A fitted model's guesses for known or invented materials

V2Fe3Si in I41/amd
functional: ML-GGA-PBEsol
bulk resistivity at room temperature: 50 μΩ cm

TiAl(101) in contact with B2O3(01−11)
functional: ML-r²SCAN+rVV10 with HSE06 band edges
ΦBn: 3.05 eV